Values estimated by a neural network for known or invented materials (not first-principles results):

compound & symmetry & case & method & remark & result \\
\hline
hexagonal La$_{6}$FeAs$_{2}$(20$\bar{2}$1) & #189 & - & ML-r²SCAN & - & work function 2.70 eV \\
ZnSnPtPbCl12 & P-31c & - & ML-r2SCAN+U+rVV10 & - & shear modulus 9.1 GPa \\
amorphous In89Sn8Zn3 oxide & - & - & ML-r2SCAN+rVV10 & a learned potential made the glass & Young's modulus 110 GPa \\
As$_{25}$Sb$_{10}$Se$_{65}$ glass & - & - & ML-HSE06 & a learned potential made the glass & estimated gap without tail states 2.00 eV \\
Sn$_{0.79}$Ge$_{0.21}$O$_{2}$ glass & - & - & ML-r2SCAN+rVV10 & a learned potential made the glass & formation energy -1.70 eV/atom \\
interface of SiGe (Ge content 90.625%) with Si$_{0.96875}$Ga$_{0.03125}$ on Si$_{0.71875}$Ge$_{0.28125}$(001) & - & - & ML-HSE06+SOC & this method failed a lab check & electron barrier from the first layer into the second -0.51 eV \\
Fm-3m TiC(100) on I4/mmm Tb2O2Te(102) & - & - & ML-r2SCAN+rVV10 with HSE06 band edges & this method failed a lab check; 4f levels left out & electron barrier 1.35 eV \\
monolayer BiOBr on Nb(110) & - & - & ML-r2SCAN+rVV10 & - & unrelaxed work of separation 0.72 J/m² \\
BL TiNBr & - & - & ML-r2SCAN+rVV10 & this method failed a lab check & work of separation 0.245 J/m² \\
Sr2GaAlSe5 & Cmc21 & at 300 K & ML-r2SCAN+rVV10 & - & isotopically pure lattice thermal conductivity 1.32 W/(m K) \\
interface of In$_{0.0625}$Al$_{0.0625}$Ga$_{0.875}$P with Al$_{0.6875}$Ga$_{0.3125}$As$_{0.9375}$P$_{0.0625}$ on GaAs(110) & - & - & ML-HSE06+SOC & this method failed a lab check & hole barrier from the first layer into the second 0.04 eV \\
monoclinic Be$_{17}$TcGeW$_{18}$N$_{37}$ & #7 & - & ML-r²SCAN & - & bulk modulus 299 GPa \\
Be5MnAu6 & Immm & (101) surface & ML-r2SCAN+rVV10 & - & surface energy 1.48 J/m2 \\
rhombohedral Be$_{3}$AlN$_{3}$ & #160 & - & ML-r2SCAN, quasi-harmonic to first order & - & mean linear thermal expansion at 300 K by r2SCAN 6.1 10⁻⁶/K \\
P-4m2 AlGaAs2(112) [zincblende (110)] on P-43n Ag3PO4(110) & - & - & ML-r2SCAN+rVV10 & this method failed a lab check & work of separation 1.46 J/m² \\
ML SnSe$_{2}$ in contact with NbSe$_{2}$ & - & - & ML-r2SCAN+rVV10 with HSE06 band edges & this method failed a lab check & electron barrier 0.61 eV \\